Learned estimates of DFT results for known or invented materials (not calculations):

[ML-RPBE] WCo3Si5 (11-21) (P6/mmm, no. 191): O adsorption energy (RPBE) = -0.8 eV
[ML-r²SCAN+rVV10] Cr(110) bonded to MoN(0001) (remark: this method failed a lab check): work of separation = 4.6 J/m2